Estimated by a model fitted to DFT

Calculations on diffusion of C-site Bi via C vacancies in 4H-carborundum (P63mc) (2- charge state) with ML-predicted hybrid DFT (HSE06) yield a migration barrier of 3.98 eV.
With ML-predicted hybrid DFT (HSE06), we obtain for Ba migration by the interstitial mechanism in GeO2 (P42/mnm) (rutile, charge +2) a migration barrier of 1.12 eV.
Calculations on Mo hopping between interstitial positions in wurtzite beryllia (P63mc) (1+ charge state) with ML-predicted hybrid DFT (HSE06) yield a migration barrier of 2.06 eV.
With ML-predicted DFT (r2SCAN), we obtain for C hopping between interstitial positions in θ-aluminium oxide (C2/m) (neutral charge state) a migration barrier of 1.66 eV.
Calculations on S migration by the interstitial mechanism in YOF (R-3m) (rhombohedral, charge +2) with ML-predicted DFT (r2SCAN) yield a migration barrier of 1.54 eV.
With ML-predicted DFT (r2SCAN), we obtain for Fe hopping between interstitial positions in monoclinic zirconium oxide (P21/c) (2+ charge state) a migration barrier of 3.18 eV.